# Neural-network predictions for real and hypothetical materials

NiPb on an a-HfO<sub>2</sub> substrate was studied in ML-r2SCAN meta-GGA (remark: a learned potential made the glass), where its unrelaxed work of separation equals 0.20 J/m².
Within ML-r2SCAN meta-GGA, Mo<sub>3</sub>Os on an a-Al<sub>2</sub>O<sub>3</sub> substrate (remark: a learned potential made the glass) is found to have a unrelaxed work of separation of 2.38 J/m².